Calculated results with some random noise added

formula	symmetry	system	functional	remark	result
monoclinic HfO2	-	nearest-neighbor pair of a Sc_Hf substitution and N substituting for O	approximate HSE06	N_O–Sc_Hf(+4) has rearranged away from the named sites; N_O–Sc_Hf(+3) has rearranged away from the named sites	ε(+4/+3) − E_V 0.94 eV
wurtzite GaN	-	Cd at a site normally held by Ga adjacent to As substituting for N	approximate HSE06	As_N–Cd_Ga can rearrange into a lower defect	energy of the +1/0 transition above the valence band top 0.25 eV
alpha-Al2O3	R-3c	one Hf atom in place of a host Al atom and a single Hf atom replacing Al on neighbouring sites	approximate HSE06	-	transition level for +2/+1 relative to the VBM 5.54 eV
α-quartz SiO2	-	C-on-O substitution with S at a site normally held by O as its nearest neighbour	approximate HSE06	C_O–S_O(+3) may not be converged; the host may rearrange around C_O–S_O(+2)	position of the +3/+2 level above the VBM 0.45 eV
4H-SiC	P63mc	single Mg atom replacing Si paired with one Al atom in place of a host Si atom at nearest-neighbour distance	approximate HSE06	-	-2/-3 level, VBM-referenced 1.97 eV
diamond (C)	-	O_C-S_C pair	approximate HSE06	O_C–S_C(0) has rearranged away from the named sites; O_C–S_C(-1) has rearranged away from the named sites	0/-1 ionization level above the VBM 3.87 eV